Machine-learning estimates, not calculations

According to surrogate HSE06, a Mg_Si substitution next to Na at a Si site in 4H-SiC (remark: shallow levels aren't counted) has a transition level above valence band (-3/-4) of 2.37 eV.

At the ML-HSE06 level, substitutional Cl on the O site immediately neighbouring one Sn atom in place of a host Al atom in θ-Al2O3 shows a reaction energy gain for Cl_O(+1) + Sn_Al(+1) → Cl_O–Sn_Al(+2) of -0.62 eV.

According to ML-predicted HSE06, the first-neighbour pair formed by N at an interstitial site and the Na_Hf substitutional defect in HfO2 (Pca21) has a binding energy evaluated at the host's own trapped hole's level of 0.76 eV.

According to ML-estimated r2SCAN, Ga hopping via vacancies in Ir (Fm-3m) (fcc, on Ir's site, paired with a vacancy of Ir) has a kinetic barrier to long-range diffusion of 2.38 eV.

At the estimated HSE06 level, a complex of a Bi_C substitution and sulfur in place of one carbon atom in cubic diamond (C) (remark: shallow levels aren't counted) shows a transition level above valence band (-1/-2) of 5.06 eV.

According to ML-estimated HSE06, the Al_Ga-Mn_Ga pair in β-Ga2O3 has a binding energy at E_F = the host's own trapped hole's level of -0.02 eV.

At the ML-HSE06 level, the first-neighbour pair formed by B at a site normally held by N and a single Cr interstitial in h-BN (P63/mmc) (remark: shallow levels aren't counted) shows a ε(0/-1) above the valence band maximum of 4.59 eV.

At the ML-predicted HSE06 level, Mo on S's site next to Sn on Mo's site in molybdenite (MoS2) (P63/mmc) shows a defect-pair binding energy for Mo_S(0) + Sn_Mo(-1) → Mo_S–Sn_Mo(-1) of 1.05 eV.

At the ML-estimated HSE06 level, F on O's site next to interstitial C in cubic Sc2O3 (Ia-3) (remark: shallow levels aren't counted) shows a +2/+1 transition level relative to the CBM (downward) of 2.93 eV.

According to estimated HSE06, a single Si atom replacing N immediately neighbouring Li substituting for Ga in wurtzite GaN (P63mc) (remark: shallow levels aren't counted) has an energy of the +1/-1 transition below the conduction band bottom of 1.35 eV.

At the ML-predicted HSE06 level, interstitial Pd, q = 0 in litharge-type SnO shows a migration barrier of 0.7 eV.

According to surrogate r2SCAN, Ni_int [+2] in tetragonal ZrO2 has a rate-limiting migration barrier of 2.27 eV.

At the ML-HSE06 level, a complex of a single La atom replacing B and F on the As sublattice at nearest-neighbour separation in cubic BAs (F-43m) shows an energy lowering upon pairing, F_As(+1) + La_B(0) → F_As–La_B(+1) of 2.09 eV.

According to ML-estimated HSE06, the P_As-Sb_Ga pair in zinc-blende GaAs (F-43m) has a neutral complex dissociation energy of 0.27 eV.

At the estimated HSE06 level, B at a site normally held by Si in the first coordination shell of the Ni interstitial in Si2N2O (Cmc21) (remark: shallow levels aren't counted) shows a thermodynamic +1/0 level above the valence band of 1.22 eV.

According to surrogate r2SCAN, N_O with a neighbouring V_O with charge +3 in Y3Al5O12 (garnet) has a hopping barrier for long-range diffusion of 1.33 eV.